Machine-learning estimates, not calculations

* MoSi₂(001) on K₂PdCl₄(111): ML-predicted r2SCAN+rVV10 (remark: this method failed a lab check: work of separation) work of interfacial separation 1.03 J/m²
* VB₂(101̄2) on tetragonal GeO₂(110): ML-predicted r2SCAN+rVV10 (remark: this method failed a lab check: work of separation) work of interfacial separation 2.18 J/m²
* Fm-3m Au(111) on I41/a SrAu2O4(110): ML-predicted r2SCAN+rVV10 (remark: this method failed a lab check: work of separation) work of interfacial separation 1.47 J/m²
* TiN(100) on ZnTe(110): ML-predicted r2SCAN+rVV10 (remark: this method failed a lab check: work of separation) work of interfacial separation 0.51 J/m²
* AgYTe₂(101) on Cs₂O(0001): ML-predicted r2SCAN+rVV10 work of interfacial separation 0.33 J/m²
* NaHoS₂(101̄4) on SiS₂(010): ML-predicted r2SCAN+rVV10 work of interfacial separation 0.26 J/m²
* AuSn₄(010) on KCl(110): ML-predicted r2SCAN+rVV10 (remark: this method failed a lab check: work of separation) work of interfacial separation 0.28 J/m²
* α-W(100) on MgSb₂O₆(001): ML-predicted r2SCAN+rVV10 (remark: this method failed a lab check: work of separation) work of interfacial separation 5 J/m²
* P6/mmm NbAu2(11-20) on P6222 NbGe2(10-10): ML-predicted r2SCAN+rVV10 work of interfacial separation 3.09 J/m²
* TiGe₂(010) on GaPO₄(0001): ML-predicted r2SCAN+rVV10 (remark: this method failed a lab check: work of separation) work of interfacial separation 1.78 J/m²
* CdBr₂(0001) on LiH(100): ML-predicted r2SCAN+rVV10 work of interfacial separation 0.23 J/m²
* NbRh₃(110) on Ho(0001): ML-predicted r2SCAN+rVV10 work of interfacial separation 4.58 J/m²
* MoP(101̄0) on Rh(100): ML-predicted r2SCAN+rVV10 work of interfacial separation 4.77 J/m²
* monoclinic Ga₂O₃(100) on InSb(100): ML-predicted r2SCAN+rVV10 work of interfacial separation 0.41 J/m²
* Ru₂Si(100) on WN(101̄0): ML-predicted r2SCAN+rVV10 work of interfacial separation 2.81 J/m²
* P63/mmc ScTe(10-13) on Fm-3m Rh(110): ML-predicted r2SCAN+rVV10 work of interfacial separation 3.79 J/m²
* Au(111) on YPtSb(110): ML-predicted r2SCAN+rVV10 (remark: this method failed a lab check: work of separation) work of interfacial separation 2.1 J/m²
* LaRh(010) on Y₅Si₃(101̄0): ML-predicted r2SCAN+rVV10 work of interfacial separation 1.81 J/m²
* Ac(111) on Dy(0001): ML-predicted r2SCAN+rVV10 work of interfacial separation 1.66 J/m²
* I41md NbAs(101) on P-6m2 MoC(10-10): ML-predicted r2SCAN+rVV10 work of interfacial separation 3.46 J/m²
* Ta(100) on La₂BiO₂(103): ML-predicted r2SCAN+rVV10 work of interfacial separation 2.25 J/m²
* VNi₃(101) on hexagonal Co(0001): ML-predicted r2SCAN+rVV10 work of interfacial separation 5 J/m²
* MnIr(110) on LaRh₂(110): ML-predicted r2SCAN+rVV10 work of interfacial separation 3.79 J/m²
* TaS₂(0001) on CaTi₂O₄(001): ML-predicted r2SCAN+rVV10 work of interfacial separation 2.12 J/m²